Machine-learning estimates, not calculations

aluminium nitride, diffusion of interstitial cadmium, q = +2 by surrogate HSE06 hybrid DFT -> migration barrier 0.97 eV
4H-carborundum, diffusion of interstitial indium, q = +1 by surrogate r2SCAN meta-GGA -> migration barrier 2.23 eV
cubic diamond (carbon), copper–silicon defect pair (CuC–SiC) by ML-estimated HSE06 hybrid DFT -> binding energy (positive if they attract) (Cu_C(-1) + Si_C(0) → Cu_C–Si_C(-1)) 1.6 eV
alpha-aluminum(III) oxide, chlorine–germanium defect pair (ClO–GeAl) by ML-HSE06 hybrid DFT (remark: shallow levels aren't counted) -> transition level below conduction band (+2/0) 3.2 eV
polar orthorhombic hafnium(IV) oxide, diffusion of interstitial manganese, q = +4 by ML-r2SCAN meta-GGA -> migration barrier 2.91 eV
wurtzite GaN [P63mc], Cd on Ga's site next to interstitial Na by ML-HSE06 hybrid DFT -> binding energy (positive if they attract) (Cd_Ga(0) + Na_i(+1) → Cd_Ga–Na_i(+1)) 0.21 eV
monoclinic zirconium(IV) oxide, diffusion of interstitial boron, q = -1 by ML-predicted HSE06 hybrid DFT -> migration barrier 1.89 eV
α-quartz silicon(IV) oxide [No. 154], carbon–iodine defect pair (CSi–IO) by estimated HSE06 hybrid DFT -> binding energy (positive if they attract) (Fermi level at the valence band's top) 1.23 eV
diamond-cubic Ge [Fd-3m], Co on Ge's site next to In on Ge's site by ML-estimated HSE06 hybrid DFT -> binding energy (positive if they attract) (Fermi level at mid-gap) 0.2 eV
zinc monoxide, silicon–beryllium defect pair (Si_Zn–Beᵢ) by ML-HSE06 hybrid DFT -> binding energy (positive if they attract) (Si_Zn(+2) + Be_i(+2) + 2 e⁻ → Si_Zn–Be_i(+2)) -0.72 eV
monoclinic gallium sesquioxide, indium–niobium defect pair (InGa–NbGa) by ML-predicted HSE06 hybrid DFT -> binding energy (positive if they attract) (In_Ga(0) + Nb_Ga(+1) → In_Ga–Nb_Ga(+1)) 0.03 eV
ZnSe [F-43m], Fe migration by the interstitial mechanism, zinc-blende, charge +1 by ML-estimated r2SCAN meta-GGA -> migration barrier 0.46 eV
titanium(III) nitride, barium–vacancy pair moving on the titanium sublattice by ML-estimated r2SCAN meta-GGA -> migration barrier 4.19 eV
ZnS [F-43m], Al migration by the vacancy mechanism, zinc-blende, on Zn's site, paired with a vacancy of Zn, charge -1 by ML-estimated r2SCAN meta-GGA -> migration barrier 1.63 eV
rutile GeO2 [P42/mnm], As on O's site next to interstitial Ni by surrogate HSE06 hybrid DFT -> binding energy (positive if they attract) (As_O(-1) + Ni_i(+1) → As_O–Ni_i(0)) 0.98 eV
orthorhombic yttrium(III) fluoride, diffusion of interstitial chromium, q = 0 by ML-predicted r2SCAN meta-GGA -> migration barrier 0.82 eV